Neural-network predictions for real and hypothetical materials

Calculations on InK3O8V2 (C2/m) with ML-r2SCAN meta-GGA yield a shear modulus of 31.5 GPa.